{"formula": "film of tetragonal LaOBr(001) on orthorhombic SrV2O6(100)", "xc": "ML-r2SCAN+rVV10", "remark": "this method failed a lab check", "work per unit area to separate the interface into two free surfaces [J/m2]": 0.13}
{"formula": "Zn2ScTi2TaO10", "sg": "I-4, tetragonal", "xc": "ML-DFT (r2SCAN)", "effective mass of holes [m₀]": 2.80}